Task: estimate the ML-r2SCAN+rVV10 result for Na2O3H3Cl in P2_1/m (at 300 K).
Answer: median lifetime of the phonons responsible for heat conduction 2.73 ps

Task: estimate the ML-r2SCAN+rVV10 result for AgLuTeSe in P2_1 (at 300 K).
Answer: median lifetime of the phonons responsible for heat conduction 14.6 ps

Q: What does ML-r²SCAN give for TaPrRbKO5 in P4/nmm (at 300 K)?
A: The median lifetime of the phonons responsible for heat conduction is 6.7 ps.

Q: What does ML-r²SCAN give for EuAt2 in Pnma (at 300 K)?
A: The median lifetime of the phonons responsible for heat conduction is 9.8 ps.